{"compound": "K0.5Na0.5TaO3/K0.5Na0.5Ta0.25Nb0.75O3 on BaZr0.25Ge0.75O3(001)", "method": "an ML model of a dielectric-dependent hybrid with spin–orbit coupling", "remark": "this method failed a lab check", "valence band offset ΔEv (positive if lower in K0.5Na0.5Ta0.25Nb0.75O3) [eV]": -0.16}
{"compound": "amorphous Ga37Ge8Si27Te28", "method": "ML-r²SCAN with HSE06's shift", "remark": "a learned potential made the glass; this method failed a lab check", "estimated band gap energy by the Tauc method [eV]": 0.82}
{"compound": "La2(SeO3)3", "space_group": "Pnma", "system": "N on O's site", "method": "ML-DD-RSH-CAM", "remark": "further charges may be stable", "charge-state transition level (-/0) referenced to the VBM [eV]": 3.00}
{"compound": "η-Cu3Ti3O", "method": "ML-DFT-PBEsol", "bulk modulus B [GPa]": 177}
{"compound": "tetragonal zirconium cobalt silicide (Zr4CoSi)", "space_group": "P4/mcc, tetragonal", "system": "neutral Co vacancy, Co-rich chemical potentials", "method": "ML-DFT-r2SCAN", "formation enthalpy [eV]": 1.66}
{"compound": "amorphous Hf0.52Ta0.31Lu0.17O2.07", "method": "ML-r²SCAN with HSE06's shift", "remark": "a learned potential made the glass; this method failed a lab check", "estimated band gap energy by the Tauc method [eV]": 4.97}
{"compound": "amorphous W0.39Ge0.29Si0.17Al0.15O2.315", "method": "ML-r²SCAN+rVV10", "remark": "a learned potential made the glass", "per-atom formation energy [eV per atom]": -2.29}
{"compound": "monolayer SnSe2 on Au(110)", "method": "ML-r²SCAN+rVV10 with HSE06 band edges", "remark": "this method failed a lab check", "barrier height ΦBn [eV]": 0.03}
{"compound": "Ge5Se4S", "space_group": "Cmc21", "system": "(110) surface", "method": "ML-DFT-r2SCAN", "valence band maximum below the vacuum level [eV]": 5.12}
{"compound": "rhombohedral rubidium potassium copper phosphide (RbK2Cu3P2)", "space_group": "R-3m, rhombohedral", "system": "neutral K vacancy, K-rich chemical potentials", "method": "ML-r²SCAN+rVV10", "formation enthalpy [eV]": 1.76}
{"compound": "monoclinic copper zinc oxide (CuZnO2)", "space_group": "C2, monoclinic", "system": "(1 1 1) surface", "method": "ML-DFT-r2SCAN", "valence band maximum below the vacuum level [eV]": 5.31}
{"compound": "ScRh3 on c-BN(110)", "method": "ML-r²SCAN with HSE06 band edges", "remark": "this method failed a lab check", "barrier height ΦBn [eV]": 2.96}
{"compound": "PbTiO3–SrxCa1−xZrO3 (x = 0.5) heterointerface on NaSbO3(001)", "method": "an ML model of a dielectric-dependent hybrid with spin–orbit coupling", "remark": "this method failed a lab check", "conduction band offset ΔEc (positive if lower in PbTiO3) [eV]": 2.04}
{"compound": "monoclinic MoScLaCdO6", "space_group": "Pc, monoclinic", "method": "ML-r²SCAN+U", "hole effective mass [m₀]": 7.7}
{"compound": "hexagonal Fe-Co-Pt compound FeCo2Pt2", "space_group": "P-6m2, hexagonal", "method": "ML-DFT-r2SCAN", "E_form [eV per atom]": -0.13}
{"compound": "amorphous Ga44Sn33In13Zn10 oxide", "method": "ML-r²SCAN+rVV10", "remark": "a learned potential made the glass", "modulus of elasticity in tension [GPa]": 121}
{"compound": "(01-15)-oriented rhombohedral Ag3SbO3 surface", "space_group": "R3c, rhombohedral", "method": "an ML model of the study of adsorption in HSE06 (starting from r²SCAN's structures)", "adsorption energy E_ads of OH calculated with the HSE06 hybrid functional [eV]": 1.09}
{"compound": "cubic Na-Li-Sn-Bi compound Na4Li8Sn3Bi", "space_group": "Pm-3m, cubic", "method": "ML-DFT-HSE06", "estimated energy gap [eV]": 0.00}
{"compound": "monoclinic yttrium indium arsenide (YIn5As6)", "space_group": "Cm, monoclinic", "system": "Si at the As position", "method": "ML-DFT-HSE06", "remark": "further charges may be stable", "charge-state transition level (-/0) referenced to the VBM [eV]": 0.04}
{"compound": "triclinic NbP (niobium phosphide)", "space_group": "P1, triclinic", "method": "ML-DFT-r2SCAN", "shear modulus μ [GPa]": 110}
{"compound": "Pnma NiGe(101) on Amm2 KNbO3(100), fit 2", "method": "ML-r²SCAN+rVV10 with HSE06 band edges", "remark": "this method failed a lab check", "barrier height ΦBn [eV]": 0.05}
{"compound": "Sc2Pt on ZnS(001)", "method": "ML-r²SCAN with HSE06 band edges", "remark": "this method failed a lab check", "barrier height ΦBn [eV]": 0.88}
{"compound": "tetragonal InVO4 (indium vanadate)", "space_group": "I-4, tetragonal", "system": "Al at the In position, in the growth limit that most favours this defect", "method": "ML-r²SCAN with HSE06 band edges", "remark": "further charges may be stable", "ΔHf (EF = E_VBM + Eg/2) [eV]": 0.36}
{"compound": "RbNaAgP", "space_group": "P21/m", "system": "neutral Na vacancy, Na-rich", "method": "ML-r²SCAN+rVV10", "formation enthalpy [eV]": 1.72}